Approximate values from a learned model for known or invented materials (not simulated directly).

Calculations on trigonal TiAs2O6F2 (P-3m1, trigonal) with ML-r2SCAN+rVV10 yield a hole mass of 2.6 m_e.

Calculations on tetragonal In8Ag2Te6PdSe (I4/mcm, tetragonal) with ML-r2SCAN+rVV10 yield an estimated band gap of 0.0 eV.

Calculations on the (21-31) facet of rhombohedral Ni15P2 (R-3, rhombohedral) with ML-r2SCAN+rVV10 yield a work function of 4.9 eV.

With ML-r2SCAN+rVV10 with HSE06 band edges, we obtain for Fm-3m Cu(111) on Immm Na2PtO2(010), fit 3 (remark: this method failed a lab check) an electron barrier of 1.7 eV.

With ML-r²SCAN, we obtain for the V/AlN(10-10) interface an interface energy of 2.1 J/m².

With ML-r2SCAN with HSE06 band edges, we obtain for O replacing S (O_S) in zinc-blende MgS (remark: further charges may be stable) a transition level above valence band (+1/0) of 0.3 eV.

Calculations on the CoSi2(111)–ML PtSe2 interface with ML-r2SCAN+rVV10 with HSE06 band edges (remark: this method failed a lab check) yield an electron barrier of 0.9 eV.

With ML-r2SCAN+rVV10, we obtain for amorphous Bi82Nb18 oxide (remark: a learned potential made the glass) a density of 7.8 g/cm³.

With ML-r2SCAN+rVV10 with HSE06 band edges, we obtain for the rhombohedral Sb2Te3(0001)/rhombohedral Bi2Te3(0001) heterojunction, lattice match 2 a valence offset (film less substrate) of 0.6 eV.

Calculations on K3YSi2O7 (P63/mcm) with ML-r²SCAN (remark: without LO-TO splitting) yield a top optical phonon of 1085 cm-1.

With ML-HSE06 + spin-orbit coupling, we obtain for Si0.75Ge0.25/GaAs on GaAs(110) (remark: this method failed a lab check) an electron barrier from the first layer into the second of 0.3 eV.

Calculations on cubic CsF(100)/trigonal Se(10-10) with ML-r2SCAN+rVV10 (remark: this method failed a lab check) yield a work of separation of 0.2 J/m².